# Learned estimates of DFT results for real and hypothetical materials (not simulated directly)

ML-r2SCAN+rVV10 gives melt-quenched amorphous 55.3ZrO2-18.2La2O3-18.9SiO2-7.5Bi2O3 (mol%) (remark: a learned potential made the glass) a per-atom formation energy of -3.35 eV per atom.
ML-r2SCAN+rVV10 gives the interface between Ni (001) and Ta2C (01−11) (anti-CdI2 type) (remark: this method failed a lab check) a work of separation (WoS) of 4.52 J/m².
ML-r2SCAN+rVV10 predicts that melt-quenched amorphous P13Se68Te19 (remark: a learned potential made the glass) has a mass density (ρ) of 4.39 g/cc.
ML-hybrid DFT (HSE06) gives CuBa2Se3 in P1, #1 an estimated bandgap of 0.59 eV.
ML-DFT (r2SCAN) predicts that Zr3Pt on amorphous ZrO2 (remark: a learned potential made the glass; this method failed a lab check) has a metal gate effective work function of 3.68 eV.
ML-DFT (r2SCAN) predicts that ordered Hg0.0625Zn0.9375O in Cm, #8 has an εs of 10.6.
ML-DFT (r2SCAN) gives a neutral missing Sr atom in Sr2B10O17 in P-1, #2 (Sr-rich regime) a formation energy E_f of 11.92 eV.
ML-r2SCAN+rVV10 predicts that melt-quenched amorphous MgO0.727N0.182 (remark: a learned potential made the glass) has a per-atom formation energy of -2.26 eV per atom.
ML-DFT (r2SCAN) predicts that an amorphous SiO2–HfO2 dielectric stack incorporating a layer of Tb–Hg–O with cation fractions of 75% Tb and 25% Hg (remark: a learned potential made the glass; this method failed a lab check; the HfO2 is largely crystalline) has a ΔVT of -0.677 V.
ML-DFT (r2SCAN) gives TiSc2O5 in Cmcm, #63 an εs of 20.1.
ML-r2SCAN+rVV10 predicts that amorphous Hf80Pb20 oxide (remark: a learned potential made the glass) has a mass density (ρ) of 9.17 g/cc.
ML-r2SCAN+U predicts that Ni2CrAlSc2HfO10 in P-1, #2 (at a temperature of 300 K) has a lattice contribution to thermal conductivity in the isotopically pure limit of 7.4 W/mK.
ML-DFT (r2SCAN) gives a neutral missing Pd atom in Pd2Mg3Sc2 in Cmmm, #65 (Pd-rich regime) a formation energy E_f of 2.16 eV.
ML-DFT (r2SCAN) gives the Ge–Ca antisite pair in Ca5Ge3 in I4/mcm, #140 (charge: 0) an E_f (close antisite pair) of 3.61 eV.
an ML model of the study of a defect (r2SCAN, against HSE06's band edges) gives O-site N in AsIO5 in Cc, #9 (remark: further charges may be stable) a defect formation energy (DFE) with EF at the center of the band gap, under defect-favoring growth conditions of 4.19 eV.
ML-DFT (r2SCAN) gives SnIn2MgN4 in I-4, #82 (remark: without LO-TO splitting) an ω_max(Γ) of 635 cm^-1.
ML-r2SCAN+rVV10 gives ZnSiSn2Rh2S10 in P41212, #92 (at a temperature of 300 K) a lattice contribution to thermal conductivity in the isotopically pure limit of 6.8 W/mK.
ML-DFT (r2SCAN) gives Mo3AgCrO13 in Cm, #8 a shear modulus of elasticity of 17.6 GPa.
ML-r2SCAN+rVV10 with HSE06 band edges predicts that the TaB (001) (Cmcm)/SiC (110) (F-43m) interface (remark: this method failed a lab check) has an n-type Schottky barrier of 0.61 eV.
ML-DFT (r2SCAN) predicts that an isolated Pa solute atom in germanium in P63/mmc, #194 has a heat of solution ΔH_sol from the pure element of 1.23 eV.
ML-DFT (r2SCAN) gives Sn2Cd4Bi in C222, #21 an estimated bandgap of 0.00 eV.
ML-r2SCAN+rVV10 predicts that NiAl(110) on Cu2O(111) (cuprite structure) (remark: this method failed a lab check) has a work of separation (WoS) of 2.19 J/m².
ML-HSE06 on a learned potential's paths gives interstitial Mg (Mg(i)) diffusion in magnesium tetraboride in Pnma, #62 (path: the easiest) a migration barrier of 0.28 eV.
ML-r2SCAN+rVV10 with HSE06 band edges gives the MoP (10-10) (P-6m2)/SrNb2O6 (010) (P21/c) interface (remark: this method failed a lab check) an n-type Schottky barrier of 0.71 eV.
ML-r2SCAN+rVV10 with HSE06 band edges gives the CoGe (001) (C2/m)/YPO4 (110) (I41/amd) interface, lattice match 2 (remark: this method failed a lab check) an n-type Schottky barrier of 3.11 eV.
ML-r2SCAN+D4 gives Ag3ZnPt in R-3m, #166 a formation energy of -0.11 eV per atom.
an ML model of a learned potential predicts that amorphous Ge21Si29S50 has a mass density (ρ) of 2.28 g/cc.
ML-DFT (r2SCAN) predicts that Be5Ir4Cu in P-1 has a formation energy of -0.51 eV per atom.
ML-DFT (r2SCAN) predicts that Mg3As2S8 in I-4, #82 has a formation energy of -0.76 eV per atom.
ML-RPBE gives ordered Zr0.5Ti2.5N2 (100) in C2/m, #12 a ΔE_CO* (RPBE) of -3.31 eV.
ML-r2SCAN+rVV10 gives the WB2 (0001) (P63/mmc)/HfS2 (0001) (P-3m1) interface (remark: this method failed a lab check) a work of interfacial separation of 1.98 J/m².
ML-r2SCAN+rVV10 predicts that ZrRuP2 in Cmc21 has an estimated bandgap of 0.00 eV.